ML estimates for real and hypothetical materials (not calculations).

Crystal & Space group & Method & Result \\
\hline
CoTaMoIr & F4̄3m & ML-r2SCAN & reflectance (633 nm) 56.5 % \\
Ca₂₅Cu₃Au₂ & P3 & ML-r2SCAN & interband ε2 (5 eV) 2.48 \\